Values estimated by a neural network.

We ran ML-r2SCAN+rVV10 with HSE06 band edges on a Co(0001) coating on Sr2TiO4(001) and found that its φ_Bn is 0.5 eV. When CoPdSi2 (space group P21) is calculated with ML-GGA-PBEsol, the B_0 is 201 GPa. When LaNiSbO (space group P4/nmm) is calculated with ML-HSE, the estimated VBM–CBM gap is 0.0 eV. We ran ML-r²SCAN on Y2Mn2NbAgO9 (space group P1) and found that its modulus of rigidity (G) is 62 GPa. We ran ML-r²SCAN on a single gallium impurity atom in hafnium metal (space group Im-3m) and found that its solution energy relative to the elemental solute is -0.6 eV. When BeMn3Te4 (space group I-42m) is calculated with ML-r2SCAN+U, the estimated VBM–CBM gap is 2.0 eV. When ErAuAl4Si2 (space group R-3m) is calculated with ML-r²SCAN, the modulus of rigidity (G) is 58 GPa. We ran ML-r²SCAN on LaNd3Ga4O12 (space group Pm) and found that its modulus of rigidity (G) is 90 GPa. When the (001) surface of CrNb14O15 (space group Pmmm) is calculated with ML-r²SCAN, the electron work function is 3.8 eV. We ran ML-r²SCAN on Rb4TeI2 (space group I4/mmm) and found that its estimated VBM–CBM gap is 2.1 eV. When the (310) surface of Zr5Ge (space group C2/m) is calculated with ML-r²SCAN, the electron work function is 3.8 eV. When Li4Si3Ni2Ir3O16 (space group P1) is calculated with ML-HSE, the electronic contribution to the dielectric constant is 4.9. We ran ML-r2SCAN on a learned potential's paths on migration of the titanium vacancy in Ti7Al13 (space group P4/mmm) (path: the easiest) and found that its activation barrier for hopping is 1.5 eV. When Mn and Bi on each other's sites in BaBiMn2O5 (space group P4/mmm) (charge: 0) is calculated with ML-r2SCAN+U, the energy required to interchange two atoms on nearby lattice sites is 2.1 eV. When DyMnIn (space group Pnma) is calculated with ML-r²SCAN, the modulus of rigidity (G) is 40 GPa. We ran ML-r2SCAN+rVV10 on K2TcI4Cl2 (space group C2/m) and found that its estimated VBM–CBM gap is 1.2 eV. We ran ML-r²SCAN on LiYZr2O6 (space group P-1) and found that its formation energy per atom is -3.5 eV atom⁻¹. When SrxPb1−xTiO3 (x = 0.5)/Sr0.5Pb0.5Zr0.5Hf0.5O3, pseudomorphic on KTa0.75Sb0.25O3(001) is calculated with an ML model of a dielectric-dependent hybrid with spin–orbit coupling (remark: this method failed a lab check), the conduction-band edge of the second layer above that of the first layer is 1.3 eV. We ran ML-r2SCAN+rVV10 on CZSiS (space group P-421m) and found that its B_0 is 91 GPa. When Bi3Mg2Sb3O14 (space group P1) is calculated with ML-r²SCAN, the average electron effective mass is 0.9 m₀. When Ni3S2(01-12)/trigonal SiO2(01-11) is calculated with ML-r2SCAN+rVV10 (remark: this method failed a lab check), the interface separation energy is 1.1 J m-2. We ran ML-r²SCAN on CaBi2Nb2O9 (space group P21/c) and found that its estimated VBM–CBM gap is 3.0 eV. When AlP1−xSbx (x = 0.875)/In0.125Al0.875As0.5Sb0.5, pseudomorphic on Al0.6875Ga0.3125Sb(110) is calculated with ML-HSE06 with spin–orbit coupling (remark: this method failed a lab check), the valence-band edge of the first layer above that of the second layer is 0.1 eV. When Tb2Cu2PtPb4Se8 (space group Pnma) is calculated with ML-r2SCAN+rVV10, the average electron effective mass is 0.5 m₀.